Compound & Space group & System & Functional & Remark & Result \\
\hline
V-Ni-Sn-Rh compound V$_3$Ni$_3$Sn$_6$Rh$_{10}$ & P4/mmm & (201) facet & ML-DFT-r2SCAN & - & vacuum work function 4.51 eV \\
amorphous AlBON (23.2 at.% Al, 19 at.% B, 46.8 at.% O and 11 at.% N) & - & - & ML-DFT-r2SCAN & a learned potential made the glass & ε(0) 6.84 \\